Output of a DFT surrogate for real and hypothetical materials (not first-principles results).

ML-r2SCAN+U run on orthorhombic NaMgAlF₆ (space group Pbcn) finished: conduction-band effective mass = 0.55 mₑ
ML-r2SCAN with HSE06 band edges run on film of AuIn₂ on InAlP₂(110) (remark: this method failed a lab check) finished: Schottky barrier to the conduction band = 1.27 eV